To the reader: each result here is what a machine-learned model estimates the named functional would give, not a calculation or measurement. Some random noise has been added.

ML-predicted HSE06 | Li on Ga's site next to Se on As's site in zinc-blende GaAs (F-43m) | binding energy of the complex (isolated defects minus complex) for neutral pair from neutral constituents | 1.95 eV
We report the ML-predicted HSE06 binding energy (positive if they attract) (between neutral defects) for antimony at the oxygen position paired with an interstitial cobalt atom in zinc(II) oxide as 2.3 eV.
Result for Cu on Zn's site next to interstitial vanadium in wurtzite ZnO (P63mc), ML-predicted HSE06 level, pairing energy for neutral defects (> 0 is attractive): about 3.45 eV.
With the ML-predicted HSE06 functional, the binding energy Eb (neutral pair from neutral constituents, energy cost of separating the pair) for P on Ga's site next to S on As's site in zinc-blende GaAs (F-43m) works out to about 1.12 eV.
When Cd on Si's site next to interstitial Sc in Si2N2O (Cmc21) is treated with ML-predicted HSE06, the binding energy of the complex (energy cost of separating the pair) for neutral pair from neutral constituents is 6.5 eV.
The ML-predicted HSE06 binding energy of the complex (neutral defects, > 0 is attractive) for the Mn-P pair (Mn_{i}–P_{In}) in CuAu-type In0.5Ga0.5As (long-range-ordered alloy) is about 1.82 eV.
System: a vacancy of Si next to In on Zr's site in ZrSiO4 (I41/amd); functional: ML-predicted HSE06; binding energy (positive if they attract) (between neutral defects): about -0.20 eV.
The binding energy for neutral defects (> 0 is attractive) obtained with ML-predicted HSE06 for a nearest-neighbor Nb_i–Mo_i pair in h-BN (No. 194) is 1.9 eV.
For a system consisting of a complex of W in an interstitial position and an As-on-O substitution in sinoite (Si2N2O), the ML-predicted HSE06 binding energy Eb (isolated defects minus complex) for neutral defects is 4.79 eV.
